Approximate values from a learned model for known or invented materials:

ML-HSE06 predicts that Zn3As4O13 (space group Cm) has an ion-clamped dielectric constant of 3.14.

ML-r2SCAN+rVV10 predicts that SrCaTeSe (space group P4/nmm) has a compression modulus of 43.4 GPa.

ML-r2SCAN+rVV10 gives Im-3m Li(110) on Fm-3m Li3Sb(111) (remark: this method failed a lab check) an interface separation energy of 0.76 J/m^2.

ML-r2SCAN+rVV10 gives Sr(111) on GeO2(101) (rutile structure) (remark: this method failed a lab check) a work of interfacial separation per unit area of 3.07 J/m^2.

ML-r2SCAN predicts that VPd3 on BeTe(110) has a γ_int of 0.58 J/m^2.

ML-r2SCAN gives the (10-10) facet of NaPb3SiSe4Br3 (space group P6_3) an ionisation energy of 5.80 eV.

ML-r2SCAN gives Sr12Zn3Ir4Rh2 (space group R-3m) a compression modulus of 35.1 GPa.

ML-r2SCAN predicts that Ce9Co8Si12Au6 (space group I4mm) has a Drude plasma frequency of 1.82 eV.

ML-HSE06 gives Sr-site Nd (Nd(Sr)) in strontium phosphate (space group R-3m) (remark: further charges may be stable; 4f levels left out) a (+1/0) level relative to the valence band maximum of 6.39 eV.

ML-r2SCAN+rVV10 with HSE06 band edges predicts that Sb2S3(100)/CuInSe2(110) has a valence band offset ΔE_v (positive if lower in the substrate) of -0.94 eV.

ML-r2SCAN+rVV10 with HSE06 band edges gives the Re(0001)/CdCl2(0001) contact (remark: this method failed a lab check) an electron Schottky barrier of 0.37 eV.

ML-HSE06 gives CdMnBr4 (space group C2/m) an estimated band gap E_g of 3.76 eV.